Machine-learning estimates, not calculations

Bi(0001) in contact with FeB-structured ZrSi(111) | estimated r²SCAN+rVV10 (remark: this method has passed no lab check, and failed one on pairs that react) | work of separation 0.91 J/m^2
tetragonal Nb3B2(100) covered by trigonal Ti2O(10-10) | estimated r²SCAN+rVV10 | work of separation 4.9 J/m^2
tetragonal Ni3P(100) covered by tetragonal PaAs2(001) | estimated r²SCAN+rVV10 | work of separation 2.21 J/m^2
tetragonal BaMoO4(001) covered by tetragonal Cu2CdSnS4(001) | estimated r²SCAN+rVV10 | work of separation 0.51 J/m^2
orthorhombic Ag2SiO3(001) covered by tetragonal GeO2(100) | estimated r²SCAN+rVV10 | work of separation 0.48 J/m^2
Pt3Sn(111) on HfO2(101) (tetragonal zirconia structure) | estimated r²SCAN+rVV10 (remark: this method failed a lab check: a work of adhesion's change between two substrates) | work of separation 0.94 J/m^2
face-centered cubic Al(110) covered by hexagonal ZrNi3(10-10) | estimated r²SCAN+rVV10 | work of separation 3.83 J/m^2
face-centered cubic Pt(111) covered by orthorhombic Ti6Ge5(011) | estimated r²SCAN+rVV10 | work of separation 4.94 J/m^2
V(110) in contact with scheelite-structured LiYF4(112) | estimated r²SCAN+rVV10 (remark: this method failed a lab check: a work of adhesion's change between two substrates) | work of separation 0.82 J/m^2
cubic ZrB12(110) covered by Mn5Si3-type Ti5Si3(10-11) | estimated r²SCAN+rVV10 | work of separation 4.7 J/m^2
R-3m Bi(01-12) on P-3m1 PdTe2(0001) | estimated r²SCAN+rVV10 | work of separation 0.58 J/m^2
TaN(10-10) [P-6m2] covered by tetragonal FePd(101) | estimated r²SCAN+rVV10 | work of separation 2.2 J/m^2
Fm-3m ScB12(111) on Pm-3m PrHg(111) | estimated r²SCAN+rVV10 | work of separation 3.42 J/m^2
delafossite PtCoO2(0001) covered by cubic MgAg(100) | estimated r²SCAN+rVV10 | work of separation 4.6 J/m^2
cubic LaPb3(110) covered by tetragonal TiAl(101) | estimated r²SCAN+rVV10 | work of separation 1.84 J/m^2
rhombohedral Al2O3(01-12) covered by cubic YZn(110) | estimated r²SCAN+rVV10 (remark: this method failed a lab check: work of separation) | work of separation 1.52 J/m^2
I41/amd Sn(100) on I41/a BaAu2O4(110) | estimated r²SCAN+rVV10 (remark: this method failed a lab check: work of separation) | work of separation 2.07 J/m^2
cubic TbHg(100) covered by cubic TiW(110) [bcc (110)] | estimated r²SCAN+rVV10 | work of separation 3.13 J/m^2
I41/amd Mo2N(100) on P63/mmc WSe2(0001) | estimated r²SCAN+rVV10 (remark: this method failed a lab check: work of separation) | work of separation 0.93 J/m^2
L12 Ni3Si(110) covered by bcc Cr(100) | estimated r²SCAN+rVV10 | work of separation 4.41 J/m^2
tetragonal HfSiS(001) covered by orthorhombic YSi(111) | estimated r²SCAN+rVV10 | work of separation 0.99 J/m^2
body-centered cubic Nb(100) covered by cubic ZrB12(100) | estimated r²SCAN+rVV10 | work of separation 5.21 J/m^2
cubic MgPd(110) covered by tetragonal Nb3B2(100) | estimated r²SCAN+rVV10 | work of separation 2.8 J/m^2
cubic Ba3SnO(110) covered by hexagonal Zr5Ge3(10-10) | estimated r²SCAN+rVV10 | work of separation 1.44 J/m^2
pyrite-type PtAs2(100) covered by cubic TiRu(100) | estimated r²SCAN+rVV10 (remark: this method failed a lab check: work of separation) | work of separation 3.52 J/m^2
stannite-type Cu2CdGeTe4(001) covered by skutterudite IrAs3(100) | estimated r²SCAN+rVV10 | work of separation 0.8 J/m^2
P-6m2 WC(11-20) on Fm-3m K2Te(110) | estimated r²SCAN+rVV10 (remark: this method failed a lab check: work of separation) | work of separation 1.14 J/m^2
hexagonal Sc5Ge3(10-11) covered by tetragonal CuAl2(101) | estimated r²SCAN+rVV10 | work of separation 2.55 J/m^2
tetragonal Sr4P2O(001) covered by t-HfO2(001) | estimated r²SCAN+rVV10 | work of separation 1.34 J/m^2
rhombohedral BaNiF6(10-10) covered by orthorhombic Ti9Se2(010) | estimated r²SCAN+rVV10 (remark: this method failed a lab check: work of separation) | work of separation 4.1 J/m^2
tetragonal VNi3(001) covered by trigonal Sc2C(0001) | estimated r²SCAN+rVV10 | work of separation 3.75 J/m^2
cubic RhSi(111) covered by cubic V3Ge(111) | estimated r²SCAN+rVV10 | work of separation 5.22 J/m^2